However they are worded, all statements below give machine-learned estimates of the named method's results, not calculations or measurements. Some random noise has been added.

Turning to Al on Si(111) with the Cu interstitial at the interface (remark: an idealized interface), the estimated r2SCAN energy of segregation (dopant at the optimal interface site minus dopant in the semiconductor) amounts to -1.86 eV.
Evaluating the solute segregation energy (energy with the dopant at its preferred interface site less that with it in the semiconductor) for one Ru atom in an interstitial position at the interface of MoNi3 on Si(110) (remark: an idealized interface) with estimated r2SCAN gives about -2.58 eV.
As for the B_Si substitutional defect at the interface between Zn and Si(110) (remark: an idealized interface), the interface segregation energy with estimated r2SCAN comes out at about -0.61 eV.
What does estimated r2SCAN give for the segregation energy per dopant atom of an extra Ta atom between lattice sites at the interface that Si(001) forms with YRh (remark: an idealized interface)? about -2.6 eV.
As for Hf at an interstitial site in the interfacial region of Mo (bcc)/Si(111) (remark: an idealized interface), the bulk-to-interface transfer energy (dopant energy at the best interface site minus that in the semiconductor) with estimated r2SCAN comes out at about -2.94 eV.
The estimated r2SCAN interfacial segregation energy for Sn occupying one Si site at the interface that Si(001) forms with amorphous Ga2O3 (remark: an idealized interface; a learned potential made the glass) is 0.07 eV.
For S substituting for Si at the TiSb/Si(001) interface (remark: an idealized interface), the solute segregation energy (energy with the dopant at its preferred interface site less that with it in the semiconductor) expected from estimated r2SCAN is -3.8 eV.
For one Ge atom in place of a host Si atom at the buried interface of amorphous Al2Ti2O7-covered Si(001) (remark: an idealized interface; a learned potential made the glass), estimated r2SCAN gives the segregation energy per dopant atom as about 0.0 eV.
The segregation energy per dopant atom for an extra Mo atom between lattice sites in the interfacial region of amorphous La2O3/Si(001) (remark: an idealized interface; a learned potential made the glass), according to estimated r2SCAN, is about -0.1 eV.
For reference, the estimated r2SCAN minimum segregation energy (interface minus semiconductor interior, at the most favourable site) for a substitutional Zn atom at the Si(110) face beneath a layer of Ag (fcc) (remark: an idealized interface) is -1.9 eV.
Method: estimated r2SCAN; property: segregation energy (final minus initial energy as the dopant leaves the semiconductor interior for the best interface site); structure: one Mo atom in an interstitial position in the interfacial region of Hf3Si2/Si(001) (remark: an idealized interface); value: about -2.3 eV.
The estimated r2SCAN functional places the dopant segregation energy (best interface site relative to the semiconductor interior, negative if the interface is preferred) for the Co_i defect at the interface of GdSi on SiGe(001) (remark: an idealized interface) at -3.6 eV.
For a system consisting of Cu at an interstitial site at the boundary between Si(111) and a film of Lu (remark: an idealized interface), the estimated r2SCAN segregation energy is -2.1 eV.
Based on estimated r2SCAN, the interface segregation energy (lowest-energy interface site minus semiconductor bulk site) for a single Sc interstitial in the interfacial region of TiSi/Ge(110) (remark: an idealized interface) is estimated at about -2.59 eV.
The segregation energy that estimated r2SCAN assigns to Cl at an interstitial site sitting between the amorphous Sc0.9Si0.1O1.55 film and the Ge(001) surface (remark: an idealized interface; a learned potential made the glass) is about -3.3 eV.
What does estimated r2SCAN give for the interfacial dopant segregation energy of substitutional Bi on the Ge site at the interface of Ge(001) with an overlayer of YSn3 (relaxed from COD 4343790) (remark: an idealized interface)? -1.3 eV.
The estimated r2SCAN dopant segregation energy (best interface site relative to the semiconductor interior, negative if the interface is preferred) for vanadium at an interstitial site at the junction of Sc and Ge(001) (remark: an idealized interface) is -1.7 eV.
